Compound & Space group & System & Theory & Remark & Result \\
\hline
ThHf$_{2}$F$_{12}$ & C2/m & - & ML-r²SCAN & - & optical anisotropy Δn 0.02 \\
Sr$_{2}$Co$_{12}$Bi$_{7}$ & I4$_{1}$md & - & ML-r²SCAN & - & ρλ along the worst axis 51 ×10⁻¹⁶ Ω m² \\
Li$_{2}$CaLa$_{4}$MnO$_{12}$ & P$\bar{3}$m1 & - & ML-r²SCAN+U & - & net magnetization 0.09 T \\
YPtZn & P$\bar{6}$2m & - & ML-r²SCAN & - & imaginary dielectric function ε$_{2}$ (interband only) at 0.5 eV 89 \\
K3OsN3 & Cmcm & - & ML-r²SCAN & - & average volume per atom 21 Å^3/atom \\
Pt$_{3}$Cu$_{2}$B & Cmcm & - & ML-r²SCAN & - & lowest plasma frequency ω$_{p}$ 4.6 eV \\
Pd$_{6}$MnO$_{8}$ & Fm$\bar{3}$m & - & ML-r²SCAN+U & - & c$_{v}$ at 298 K 0.35 J g⁻¹ K⁻¹ \\
La$_{3}$Ni$_{2}$Zn$_{2}$ & C2/m & - & ML-r²SCAN & - & net spin moment 0.00 μB per atom \\
V3Rh2Pd2As4 & Pm & - & ML-r²SCAN & - & resistivity–mean free path product along the best axis 33 ×10⁻¹⁶ Ω m² \\
Li3ScO3 & P1 & - & ML-r²SCAN+rVV10 & - & electron effective mass for density of states calculations 4 m0 \\
NpOBr4 & I4/m & - & ML-r²SCAN+rVV10 & - & vibrational contribution to the free energy at 298 K -51 meV atom⁻¹ \\
HgRuO$_{3}$ & P6$_{3}$22 & - & ML-r²SCAN & - & crystal binding energy relative to isolated atoms 3.8 eV atom⁻¹ \\
bcc Mo(110)/tetragonal La$_{2}$O$_{2}$Te(103) & - & - & ML-r²SCAN+rVV10 with HSE06 band edges & this method failed a lab check & p-type SBH 1.6 eV \\
Zn$_{2}$Ga$_{4}$Si$_{3}$Rh$_{9}$ & P2$_{1}$/c & - & ML-r²SCAN & - & cohesive energy with SOC 4.9 eV atom⁻¹ \\
TaMn$_{4}$O$_{8}$ & C2/m & at 300 K & ML-r²SCAN+U & - & lattice heat conductivity 6 W m⁻¹ K⁻¹ \\
Sc6Zn7Cu5AgPt & P-31m & - & ML-r²SCAN & - & DOS at the Fermi level 0.58 per eV per atom \\